Learned estimates of DFT results for known or invented materials (not calculations).

trigonal Ge<sub>2</sub>Sb<sub>2</sub>Te<sub>5</sub> (0001)/tetragonal Pt<sub>2</sub>Si (101) stack
functional: ML-r2SCAN+rVV10
remark: this method failed a lab check
work of separation: 1.04 J/m²

F-43m ZnSe(100) on Fm-3m NiSi2(111)
functional: ML-r2SCAN+rVV10
remark: this method failed a lab check
work of separation: 1.12 J/m²

rhombohedral InSe (0001)/orthorhombic Al<sub>4</sub>CO<sub>4</sub> (010) stack
functional: ML-r2SCAN+rVV10
remark: this method failed a lab check
work of separation: 0.26 J/m²

Pm-3m Ba3SnO(110) on Pnma SnSe(100)
functional: ML-r2SCAN+rVV10
remark: this method failed a lab check
work of separation: 0.75 J/m²